Estimated by a model fitted to DFT

Q: What does ML-predicted r²SCAN+rVV10 give for SrMoO4(112) (scheelite type) with a Na(110) overlayer (remark: this method failed a lab check: a work of adhesion's change between two substrates)?
A: The work of separation is 0.66 J/m².

Q: What does ML-predicted r²SCAN+rVV10 give for Cmcm BaPd(010) on Pnma GeSe(100) (remark: this method failed a lab check: work of separation)?
A: The work of separation is 0.98 J/m².

Q: What does ML-predicted r²SCAN+rVV10 give for hexagonal Ru(10-10) grown on orthorhombic ScAlN2(010) [wurtzite (10-10)] (remark: this method failed a lab check: work of separation)?
A: The work of separation is 2.75 J/m².

Q: What does ML-predicted r²SCAN+rVV10 give for tetragonal YB4(100) grown on tetragonal Co2B(110)?
A: The work of separation is 3.8 J/m².

Q: What does ML-predicted r²SCAN+rVV10 give for cubic BeSe(110) grown on tetragonal AcOBr(001)?
A: The work of separation is 0.18 J/m².

Q: What does ML-predicted r²SCAN+rVV10 give for P63/mmc Hf(10-10) on P4/mmm MnPt(110)?
A: The work of separation is 4.33 J/m².

Q: What does ML-predicted r²SCAN+rVV10 give for hexagonal MoTe2(0001) grown on hexagonal K3Sb(0001)?
A: The work of separation is 0.34 J/m².

Q: What does ML-predicted r²SCAN+rVV10 give for Fd-3m MgAl2O4(111) on Pmc21 AlGaN2(100) [wurtzite (11-20)]?
A: The work of separation is 2.19 J/m².

Task: estimate the ML-predicted r²SCAN+rVV10 result for tetragonal Fe2B(101) grown on fcc Au(100).
Answer: work of separation 2.9 J/m²

Task: estimate the ML-predicted r²SCAN+rVV10 result for In2O3(01−12) (corundum structure) with a Tl(0001) overlayer (remark: this method failed a lab check: a work of adhesion's change between two substrates).
Answer: work of separation 0.92 J/m²

Task: estimate the ML-predicted r²SCAN+rVV10 result for SnSe(010) (Cmcm) grown on cubic Ag2O(100).
Answer: work of separation 1.37 J/m²

Task: estimate the ML-predicted r²SCAN+rVV10 result for orthorhombic Ti6Ge5(011) grown on trigonal BaMg2As2(0001) (remark: this method failed a lab check: work of separation).
Answer: work of separation 1.36 J/m²